Machine-learning estimates, not calculations

Calculations on a boron–calcium defect pair (B_{La}–Ca_{La}) in rhombohedral LAO with surrogate HSE06 (remark: shallow levels aren't counted) yield a (3−/−) thermodynamic transition level above the valence band edge of 4.63 eV.

With ML-HSE06, we obtain for an antimony–vacancy defect pair (Sb_{Si}–V_{Si}) in 4H-silicon carbide (No. 186) (remark: shallow levels aren't counted) a (3−/2−) thermodynamic transition level above the valence band edge of 2.76 eV.

Calculations on Mg on Y's site next to Sb on Y's site in cubic Y2O3 (Ia-3) with ML-predicted HSE06 (remark: shallow levels aren't counted) yield a (−/+) thermodynamic transition level above the valence band edge of 3.45 eV.

Calculations on a gallium–hydrogen defect pair (Ga_{Al}–H_{i}) in aluminum nitride (AlN) with ML-predicted HSE06 (remark: shallow levels aren't counted) yield a (−/+) thermodynamic transition level above the valence band edge of 3.28 eV.